Estimates, from a fitted model

Columns: ML-estimated atomic volume [Å³]; ML-estimated highest zone-centre phonon frequency [cm⁻¹]; ML-estimated CTE [10⁻⁶ K⁻¹]; ML-estimated Debye temperature [K]; ML-estimated thermal conductivity [W/(m K)]
Ca$_{7}$RbSi$_{3}$O$_{12}$F$_{3}$, 13.34 968 12 526 2.0
Y5Mg5Ti12Fe4Si6, 18.01 358 11 415 2.6
H$_{4}$KTb, 14.57 1356 22 325 3.3
Zr$_{2}$Y$_{2}$O$_{5}$S$_{2}$, 15.69 642 7.5 464 3.5
Co$_{16}$Cr$_{6}$P$_{7}$, 11.21 449 11 430 3.8
Zr3Sb7N, 22.9 376 12 263 5.1
ZnCoLi$_{2}$C$_{6}$N$_{6}$ (Fm$\bar{3}$m), 14.82 2124 13 343 2.3
C$_{7}$N$_{2}$I$_{2}$O$_{3}$, 18.89 2324 25 163 2.5
Li$_{5}$CeIO$_{11}$, 11.00 795 22 430 2.1
ZnC$_{2}$O$_{2}$B$_{8}$Cs$_{4}$, 18.52 1747 17 290 2.6
Li$_{10}$SrNaSi$_{2}$As$_{7}$, 18.50 493 19 356 2.0
Ba0.6Sr0.4ZrO3 (Imma), 14.43 783 8 512 3.2
VW2, 15.23 307 5.9 369 110
Ti$_{7}$RbGe$_{8}$, 17.60 350 13 416 5.6
V$_{2}$Ba$_{5}$O$_{10}$, 17.31 846 15 294 1.6
H$_{2}$CoSCO$_{3}$F$_{3}$, 11.65 2798 20 318 1.8
Cu$_{2}$Zn$_{2}$V$_{2}$H$_{12}$O$_{15}$, 9.13 2928 13 434 1.7
Ni$_{4}$Zr$_{6}$Na$_{6}$Sb$_{5}$, 21.0 281 16 270 3.8
AuSr$_{3}$CO$_{3}$F$_{7}$, 14.60 1219 20 270 0.9
MgC$_{6}$O$_{5}$Cl$_{2}$H$_{4}$, 12.25 3462 22 321 2.5
Pt$_{2}$Ga$_{2}$TbNa, 18.97 243 15 224 20
FeV5KO14 (P21/c), 14.03 993 11 395 2.3
GaNaS8Te2, 25.4 437 19 205 0.9
Ni$_{3}$In$_{3}$I, 19.47 250 17 224 17